ML-DFT (r2SCAN) gives Li<sub>2</sub>Hf<sub>3</sub>TiAg<sub>6</sub>O<sub>12</sub> (P2<sub>1</sub>/m) a modulus of rigidity of 32.7 GPa. ML-DFT (r2SCAN) gives RbHTeOF<sub>4</sub> (C2/c) a modulus of rigidity of 8.5 GPa. ML-DFT (r2SCAN) gives NaAl<sub>3</sub>Pt<sub>2</sub>O<sub>10</sub> (P-42m) a modulus of rigidity of 81 GPa. ML-DFT (r2SCAN) gives Ca<sub>2</sub>Ga<sub>7</sub>Co<sub>2</sub>Cu<sub>2</sub>Ag (P2<sub>1</sub>/m) a modulus of rigidity of 42.2 GPa. ML-DFT (r2SCAN) predicts that Nb<sub>3</sub>Ta<sub>2</sub>Mo<sub>4</sub> (P2<sub>1</sub>/m) has a modulus of rigidity of 75 GPa. ML-r2SCAN+rVV10 predicts that Sr<sub>2</sub>CuAgSb<sub>2</sub> (P-6m2) has a modulus of rigidity of 33.9 GPa. ML-DFT (r2SCAN) gives Hf<sub>2</sub>MgBeAl<sub>4</sub>N<sub>8</sub> (Pm) a modulus of rigidity of 94 GPa. ML-r2SCAN+U predicts that WVO<sub>4</sub> (I4<sub>1</sub>22) has a modulus of rigidity of 75 GPa.